Surrogate-model predictions

crystal	space group	system	method	migration barrier [eV]
ZrO2	#137	arsenic diffusing interstitially, tetragonal, q = -1	ML-estimated HSE06	1
Y2O3	#206	sulfur diffusing interstitially, bixbyite, q = -2	surrogate HSE06	1.6
SiO2	#154	fluorine diffusing interstitially, α-quartz, q = +1	surrogate r2SCAN	1.14
AlAs	-	bismuth diffusing interstitially, q = +1	ML-r2SCAN	1.18
Al2O3	C2/m	S migration by the vacancy mechanism, θ-phase, on O's site, paired with a vacancy of O, charge -2	ML-r2SCAN	4.56
GaP	-	beryllium diffusing interstitially, q = +2	estimated HSE06	0.81
BeO	#186	iodine diffusing interstitially, wurtzite, q = +1	ML-r2SCAN	1.81
Ti	#194	vacancy-assisted diffusion of substitutional bromine on titanium sites, hcp	estimated r2SCAN	0.98